ML-r2SCAN+rVV10 gives Sc2O2Te (P-3m1) (temperature: 300) a r2SCAN-BTE orientationally averaged lattice thermal conductivity at 300 K in the isotopically pure limit of 8.5 W/m-K.
ML-r2SCAN+rVV10 gives monoclinic BiInS3 (Pm) (300 K) an isotopically pure κ_ph of 1.62 W/m-K.
ML-r2SCAN+rVV10 predicts that tetragonal TaIn8Sn7S16 (P4_2/m) (temperature: 300) has a r2SCAN-BTE orientationally averaged lattice thermal conductivity at 300 K in the isotopically pure limit of 0.70 W/m-K.
ML-r2SCAN+rVV10 gives K3LiPa2S6 (C2/m) (temperature: 300) a r2SCAN-BTE orientationally averaged lattice thermal conductivity at 300 K in the isotopically pure limit of 2.20 W/m-K.
ML-r2SCAN+rVV10 gives monoclinic BiSbAs2S6 (P2_1) (300 K) an isotopically pure κ_ph of 0.78 W/m-K.
ML-r2SCAN+rVV10 predicts that CsRb2Ag2LaO4 (P21/c) (temperature: 300) has a r2SCAN-BTE orientationally averaged lattice thermal conductivity at 300 K in the isotopically pure limit of 1.08 W/m-K.
ML-r2SCAN+rVV10 predicts that tetragonal Sr6N2Te3 (I4/mmm) (300 K) has an isotopically pure κ_ph of 2.14 W/m-K.
ML-r2SCAN+rVV10 predicts that orthorhombic Ra2SrCaSb2O (Immm) (300 K) has an isotopically pure κ_ph of 1.97 W/m-K.
ML-r2SCAN+U gives monoclinic Ba4Hf8Fe4S13O13 (Cc) (300 K) an isotopically pure κ_ph of 1.72 W/m-K.
ML-r2SCAN+U predicts that rhombohedral Ce4MoO10 (R-3m) (300 K) has an isotopically pure κ_ph of 6.7 W/m-K.
ML-r2SCAN meta-GGA gives triclinic CsHSi2O5 (P-1) (temperature: 300) a r2SCAN-BTE orientationally averaged lattice thermal conductivity at 300 K in the isotopically pure limit of 1.33 W/m-K.
ML-r2SCAN meta-GGA gives orthorhombic NaVO3 (sodium vanadium trioxide) (Pnma) a r2SCAN-BTE orientationally averaged lattice thermal conductivity at 300 K in the isotopically pure limit of 1.93 W/m-K.